Output of a DFT surrogate for possibly hypothetical materials:

Crystal & Method & Remark & Result \\
\hline
cubic LiBr(100)/tetragonal Ba$_2$HfS$_4$(001) heterojunction & ML-r²SCAN+rVV10 with HSE06 band edges & - & valence band step from Ba$_2$HfS$_4$ to LiBr -1.3 eV \\
Pnma Ca3SiO(100) on F-43m BeSe(100) & ML-r²SCAN+rVV10 with HSE06 band edges & - & valence band step from BeSe to Ca$_3$SiO 2.4 eV \\
c-BN(110)/monoclinic ScAl$_3$N$_4$(010) [wurtzite (11-20)] heterojunction & ML-r²SCAN+rVV10 with HSE06 band edges & - & valence band step from ScAl$_3$N$_4$ to BN 0.0 eV \\
tetragonal ZrO$_2$(001)/c-BN(111)A heterojunction, coincidence cell 4 & ML-r²SCAN+rVV10 with HSE06 band edges & - & valence band step from BN to ZrO$_2$ -1.8 eV \\
monoclinic ZrS$_3$(001)/pyrochlore La$_2$Zr$_2$O$_7$(110) heterojunction & ML-r²SCAN+rVV10 with HSE06 band edges & - & valence band step from La$_2$Zr$_2$O$_7$ to ZrS$_3$ -0.2 eV \\
β-BaCu$_4$S$_3$(010)/hexagonal WSe$_2$(0001) heterojunction, coincidence cell 2 & ML-r²SCAN+rVV10 with HSE06 band edges & - & valence band step from WSe$_2$ to BaCu$_4$S$_3$ 0.8 eV \\
tetragonal BaHfN$_2$(001)/tetragonal LaCuOS(101) heterojunction & ML-r²SCAN+rVV10 with HSE06 band edges & - & valence band step from LaCuOS to BaHfN$_2$ 0.3 eV \\
cubic GaN(110)/monoclinic Ta$_2$O$_5$(100) heterojunction & ML-r²SCAN+rVV10 with HSE06 band edges & - & valence band step from Ta$_2$O$_5$ to GaN 1.4 eV \\
cubic C(100)/cubic GaAs(100) heterojunction, coincidence cell 2 & ML-r²SCAN+rVV10 with HSE06 band edges & - & valence band step from GaAs to C -0.5 eV \\
rhombohedral Bi$_2$Te$_3$(0001)/thortveitite-type In$_2$Si$_2$O$_7$(110) heterojunction & ML-r²SCAN+rVV10 with HSE06 band edges & - & valence band step from In$_2$Si$_2$O$_7$ to Bi$_2$Te$_3$ 2.8 eV \\
rhombohedral Sb$_2$Te$_3$(0001)/monoclinic NdCuS$_2$(001) heterojunction & ML-r²SCAN+rVV10 with HSE06 band edges & 4f levels left out & valence band step from NdCuS$_2$ to Sb$_2$Te$_3$ 0.7 eV \\
Fm-3m SrCl2(110) on P-1 Mg2V2O7(001) & ML-r²SCAN+rVV10 with HSE06 band edges & - & valence band step from Mg$_2$V$_2$O$_7$ to SrCl$_2$ 0.5 eV \\
rhombohedral RbSmS$_2$(10$\bar{1}$4)/rhombohedral MgCO$_3$(10$\bar{1}$4) heterojunction & ML-r²SCAN+rVV10 with HSE06 band edges & 4f levels left out & valence band step from MgCO$_3$ to RbSmS$_2$ 2.9 eV \\
I222 Ag2BaSnSe4(100) on I-42d MgGeP2(110) & ML-r²SCAN+rVV10 with HSE06 band edges & - & valence band step from MgGeP$_2$ to Ag$_2$BaSnSe$_4$ 1.0 eV \\
cubic ScPtSb(110)/cubic SrTiO$_3$(110) heterojunction, coincidence cell 2 & ML-r²SCAN+rVV10 with HSE06 band edges & - & valence band step from SrTiO$_3$ to ScPtSb 3.4 eV \\
P63/m Ba4Ta2O9(0001) on 6H SiC(0001)B, fit 2 & ML-r²SCAN+rVV10 with HSE06 band edges & - & valence band step from SiC to Ba$_4$Ta$_2$O$_9$ -2.9 eV \\
P-4m2 HgCdTe2(001) [zincblende (100)] on I-42d CuInSe2(110) & ML-r²SCAN+rVV10 with HSE06 band edges & - & valence band step from CuInSe$_2$ to HgCdTe$_2$ 0.1 eV \\
trigonal BaZnO$_2$(10$\bar{1}$0)/cubic Lu$_2$O$_3$(110) heterojunction & ML-r²SCAN+rVV10 with HSE06 band edges & - & valence band step from Lu$_2$O$_3$ to BaZnO$_2$ 0.4 eV \\
Fm-3m GeTe(110) on C2/m As2Te3(100) & ML-r²SCAN+rVV10 with HSE06 band edges & - & valence band step from As$_2$Te$_3$ to GeTe 0.6 eV \\
rhombohedral NaErS$_2$(10$\bar{1}$4)/fluorite CaF$_2$(110) heterojunction & ML-r²SCAN+rVV10 with HSE06 band edges & 4f levels left out & valence band step from CaF$_2$ to NaErS$_2$ 4.8 eV \\
rhombohedral YOF(0001)/cubic CoAl$_2$O$_4$(110) heterojunction & ML-r²SCAN+rVV10 with HSE06 band edges & - & valence band step from CoAl$_2$O$_4$ to YOF -1.5 eV \\
rhombohedral RbIO$_3$(11$\bar{2}$0)/cubic InSb(110) heterojunction, coincidence cell 2 & ML-r²SCAN+rVV10 with HSE06 band edges & - & valence band step from InSb to RbIO$_3$ -2.9 eV \\
I-42m Cu2ZnGeS4(001) on Fm-3m Ba2MgWO6(111) & ML-r²SCAN+rVV10 with HSE06 band edges & - & valence band step from Ba$_2$MgWO$_6$ to Cu$_2$ZnGeS$_4$ 1.4 eV \\
cubic SrTe(100)/rhombohedral KPrO$_2$(10$\bar{1}$4) heterojunction & ML-r²SCAN+rVV10 with HSE06 band edges & 4f levels left out & valence band step from KPrO$_2$ to SrTe 1.6 eV \\
cubic Si(111)/trigonal BaMg$_2$Bi$_2$(0001) heterojunction & ML-r²SCAN+rVV10 with HSE06 band edges & - & valence band step from BaMg$_2$Bi$_2$ to Si -0.4 eV \\
P-3m1 MgBe2N2(10-11) on Fm-3m Cs2TeBr6(100) & ML-r²SCAN+rVV10 with HSE06 band edges & - & valence band step from Cs$_2$TeBr$_6$ to MgBe$_2$N$_2$ 1.2 eV \\
trigonal Mg$_3$Nb$_6$O$_{11}$(0001)/trigonal La$_2$O$_3$(0001) heterojunction & ML-r²SCAN+rVV10 with HSE06 band edges & - & valence band step from La$_2$O$_3$ to Mg$_3$Nb$_6$O$_{11}$ 3.0 eV \\
rock-salt KF(100)/orthorhombic InSbS$_3$(001) heterojunction & ML-r²SCAN+rVV10 with HSE06 band edges & - & valence band step from InSbS$_3$ to KF -1.8 eV \\
I4mm Pb2ZrTiO6(110) [perovskite (100)] on I4/m Ba2CaWO6(001) & ML-r²SCAN+rVV10 with HSE06 band edges & - & valence band step from Ba$_2$CaWO$_6$ to Pb$_2$ZrTiO$_6$ 1.1 eV \\
R-3c GaF3(01-12) on Pbca ZrO2(010) & ML-r²SCAN+rVV10 with HSE06 band edges & - & valence band step from ZrO$_2$ to GaF$_3$ -2.3 eV \\
cubic CaTe(100)/cubic InAs(100) heterojunction, coincidence cell 2 & ML-r²SCAN+rVV10 with HSE06 band edges & - & valence band step from InAs to CaTe -0.6 eV \\
orthorhombic CaZrO$_3$(100)/β-TeO$_3$(10$\bar{1}$1) heterojunction & ML-r²SCAN+rVV10 with HSE06 band edges & - & valence band step from TeO$_3$ to CaZrO$_3$ 0.8 eV \\